Estimated by a model fitted to DFT

{"compound": "Rh2P (110) deposited on Zr3Te (100)", "method": "ML-predicted r2SCAN+rVV10", "work of separation [J/m²]": 3.14}
{"compound": "Zn2SnO4 (001) [spinel (100)] deposited on BaZrO3 (100)", "method": "ML-predicted r2SCAN+rVV10", "work of separation [J/m²]": 1.91}